Properties predicted by machine learning for possibly hypothetical materials:

With ML-HSE06, we obtain for La8BAl7O24 (space group Pm-3m) (remark: without LO-TO splitting) a top zone-centre optical mode of 900 1/cm.
With ML-r2SCAN+rVV10, we obtain for Rb2CeP2S7 (space group C2) (remark: without LO-TO splitting) a top zone-centre optical mode of 614 1/cm.
With ML-r2SCAN+U, we obtain for MoU3K4O12 (space group I4/mmm) (remark: without LO-TO splitting) a top zone-centre optical mode of 772 1/cm.
Calculations on RaNi3V2O10H2 (space group C2/c) with ML-r2SCAN+U (remark: without LO-TO splitting) yield a top zone-centre optical mode of 3338 1/cm.
Calculations on InTeI (space group P21/c) with ML-r2SCAN+rVV10 (remark: without LO-TO splitting) yield a top zone-centre optical mode of 199 1/cm.
Calculations on Cu2AcO4 (space group C2/c) with ML-r2SCAN (remark: without LO-TO splitting) yield a top zone-centre optical mode of 619 1/cm.
With ML-r2SCAN, we obtain for Sr5Ca3Sb3IrO7 (space group P-3) (remark: without LO-TO splitting) a top zone-centre optical mode of 529 1/cm.
Calculations on MgLa2O4 (space group Cmce) with ML-r2SCAN+U (remark: without LO-TO splitting) yield a top zone-centre optical mode of 700 1/cm.
With ML-r2SCAN, we obtain for EuSr2S3 (space group P21/m) (remark: without LO-TO splitting) a top zone-centre optical mode of 248 1/cm.
With ML-r2SCAN+U, we obtain for Sr2CrMoO6 (space group I4/mmm) (remark: without LO-TO splitting) a top zone-centre optical mode of 823 1/cm.
With ML-r2SCAN, we obtain for Cu5Co5HfY (space group P4/mmm) (remark: without LO-TO splitting) a top zone-centre optical mode of 298 1/cm.
Calculations on dittmarite-type KMgPO4·H2O with ML-r2SCANh (remark: without LO-TO splitting) yield a top zone-centre optical mode of 3610 1/cm.
With ML-r2SCAN, we obtain for CaMg3Si2 (space group C2/m) (remark: without LO-TO splitting) a top zone-centre optical mode of 354 1/cm.
Calculations on Cr3FeO8 (space group Cm) with ML-r2SCAN+U (remark: without LO-TO splitting) yield a top zone-centre optical mode of 839 1/cm.
Calculations on Zn8TiGe3Si4P16 (space group I-4) with ML-r2SCAN (remark: without LO-TO splitting) yield a top zone-centre optical mode of 478 1/cm.
With ML-r2SCAN, we obtain for manganese arsenide (MnAs) (space group Fm-3m) (remark: without LO-TO splitting) a top zone-centre optical mode of 201 1/cm.
Calculations on Cd2SSe (space group R3m) with ML-r2SCAN+rVV10 (remark: without LO-TO splitting) yield a top zone-centre optical mode of 266 1/cm.
Calculations on MgTa4AgSeO14 (space group P63/m) with ML-r2SCAN (remark: without LO-TO splitting) yield a top zone-centre optical mode of 891 1/cm.
With ML-r2SCAN, we obtain for ordered CaSn0.9375Si0.0625O3 (space group P-1) (remark: without LO-TO splitting) a top zone-centre optical mode of 761 1/cm.
With ML-r2SCAN+rVV10, we obtain for CeSb3S6 (space group P-4) (remark: without LO-TO splitting) a top zone-centre optical mode of 340 1/cm.
Calculations on Ca3P2O8 (space group Cmce) with ML-r2SCAN+rVV10 (remark: without LO-TO splitting) yield a top zone-centre optical mode of 1126 1/cm.
Calculations on SrTeS3 (space group P21/c) with ML-r2SCAN+rVV10 (remark: without LO-TO splitting) yield a top zone-centre optical mode of 378 1/cm.
Calculations on Ag6GeF12 (space group R-3) with ML-r2SCAN (remark: without LO-TO splitting) yield a top zone-centre optical mode of 596 1/cm.
Calculations on TiGaRbO4 (space group Cm) with ML-r2SCAN (remark: without LO-TO splitting) yield a top zone-centre optical mode of 898 1/cm.
Calculations on ordered Zr0.25Ti0.75 (space group I4/mmm) with ML-r2SCAN (remark: without LO-TO splitting) yield a top zone-centre optical mode of 230 1/cm.
Calculations on Mn2Sr3Na3GeSe6 (space group C2/c) with ML-r2SCAN+rVV10 (remark: without LO-TO splitting) yield a top zone-centre optical mode of 245 1/cm.
Calculations on HfInAg3O5 (space group Cc) with ML-r2SCANh (remark: without LO-TO splitting) yield a top zone-centre optical mode of 696 1/cm.
With ML-r2SCANh, we obtain for Mn4SiSe2 (space group I4/mmm) (remark: without LO-TO splitting) a top zone-centre optical mode of 392 1/cm.
Calculations on Cs3La3Y2Cd3Cu2Te13 (space group P-1) with ML-r2SCAN+rVV10 (remark: without LO-TO splitting) yield a top zone-centre optical mode of 182 1/cm.
Calculations on FeNbTaZrGe2 (space group P1) with ML-r2SCAN (remark: without LO-TO splitting) yield a top zone-centre optical mode of 300 1/cm.
Calculations on CdBaS2 (space group P3m1) with ML-r2SCAN+rVV10 (remark: without LO-TO splitting) yield a top zone-centre optical mode of 290 1/cm.
Calculations on LaK3Te3 (space group R-3) with ML-r2SCAN (remark: without LO-TO splitting) yield a top zone-centre optical mode of 146 1/cm.